Estimates, from a fitted model

For each compound: ML-estimated formation enthalpy per atom [eV/atom]; ML-estimated characteristic Debye temperature [K]; ML-estimated compression modulus [GPa]; ML-estimated thermal conductivity [W/(m K)]
CsYO<sub>2</sub>: -2.98 338 85 2.41
SnBi<sub>2</sub>Mo<sub>4</sub>O<sub>13</sub>: -1.81 393 132 2.61
Ta<sub>2</sub>S<sub>5</sub>: -1.01 236 41.2 2.99
CaPd<sub>4</sub>: -0.41 284 132 44.1
AlMg<sub>2</sub>: -0.05 400 48.4 63
Zn<sub>2</sub>C: 0.15 506 142 13.6
F<sub>4</sub>FeLi: -2.77 461 61 3.87
Al<sub>2</sub>O<sub>6</sub>: -2.08 839 125 12.4
F19Mo3Rb: -2.55 204 11.8 1.11
PF3: -2.43 160 5.1 1.72
europium oxyfluoride: -3.81 358 132 4.62
Nb<sub>0.2</sub>Si<sub>0.996</sub>Ta<sub>0.8</sub>: -0.54 415 207 19.5
Ca<sub>4</sub>Co<sub>2</sub>Sn<sub>3</sub>: -0.51 267 53 1.61
Zn<sub>3</sub>Pt<sub>2</sub>: -0.50 292 152 69
N<sub>2</sub>SrTa: -1.50 467 188 13.2
Na19Sn6RuSe23: -0.93 181 23.7 0.79
Ho<sub>3</sub>IrS<sub>6</sub>: -1.83 280 96 1.96
NiAsO5H3: -1.26 446 57 3.17
LiTe<sub>2</sub>Tl<sub>3</sub> [No. 14]: -0.46 115 22.5 0.490
NiHfF6 [Fm-3m]: -3.33 356 58 3.90
LiPrF<sub>4</sub>: -4.03 373 78 3.71
La<sub>2</sub>Zn: -0.21 172 34.7 9.5
sodium hexafluoroplumbate: -2.51 247 29.7 2.17
SiW: -0.24 491 257 28.1
TiMo<sub>7</sub>: -0.10 438 240 98
Mg<sub>3</sub>Ni<sub>2</sub>: -0.13 395 75 39.2
GeAg: 0.09 234 80 29.5
CuMn: -0.02 359 99 50.0
BaNa<sub>13</sub>Fe<sub>3</sub>ClO<sub>10</sub>: -1.74 358 50 1.99
CsAlH4: -0.31 189 9.1 2.22
HfWO<sub>4</sub>: -2.87 442 226 5.2
Ag3Br6I2Rb5: -1.40 125 15.9 0.331